{"compound": "amorphous Ti0.6Ca0.4O1.16As0.29 deposited on GaN", "method": "ML-r²SCAN with hybrid band edges", "remark": "a learned potential made the glass; this method failed a lab check", "electron barrier [eV]": 1.07}
{"compound": "amorphous Nb0.8Ca0.2S2.2 on GaN", "method": "ML-r²SCAN with hybrid band edges", "remark": "a learned potential made the glass; this method failed a lab check", "electron barrier [eV]": 0.82}
{"compound": "amorphous Sn0.8P0.2O2.1 deposited on GaN", "method": "ML-r²SCAN with hybrid band edges", "remark": "a learned potential made the glass; this method failed a lab check", "electron barrier [eV]": -0.58}
{"compound": "amorphous Ti0.9Al0.1O1.95 on InP", "method": "ML-r²SCAN with hybrid band edges", "remark": "a learned potential made the glass; this method failed a lab check", "electron barrier [eV]": 1.27}